Values estimated by a neural network (not simulated directly)

Compound	Symmetry	Functional	Lattice vibrational free energy at 1000 K [meV/atom]
In7GaP8	F-43m	ML-r²SCAN+rVV10	-360
WZr₃N₆	Ia3̄, no. 206	ML-DFT-r2SCAN	-196
KBeAg₂S₄	I4̄2m, no. 121	ML-DFT-r2SCAN	-387
Fe₂O₂S	P3̄m1, no. 164	ML-DFT-r2SCAN	-253
KMnScS3	Cmcm	ML-r²SCAN+rVV10	-360
EuCoOF	P4/nmm	ML-DFT-r2SCAN	-331
YP (yttrium phosphide)	Fm3̄m, no. 225	ML-DFT-r2SCAN	-335
Cs2Mn3Te4	Ibam	ML-r²SCAN+rVV10	-533
InLiB₂O₅	P2₁3, no. 198	ML-DFT-r2SCAN	-124
Cr₅NdB₈	Pbam, no. 55	ML-DFT-r2SCAN	-138
Sc₄Ra₃B₃As₈	P4̄m2, no. 115	ML-DFT-r2SCAN	-383
Al3Ni3Sb4	I-43d	ML-r²SCAN+rVV10	-393
Zn₃Si₂O₉H₄	P1̄, no. 2	ML-r²SCAN+rVV10	-95
CuAg₃	Pm3̄m, no. 221	ML-DFT-r2SCAN	-483
MoYMg₂O₆	P1, no. 1	ML-r²SCAN+U	-195
CaH₂ (calcium hydride)	Pbcn, no. 60	ML-DFT-r2SCAN	-75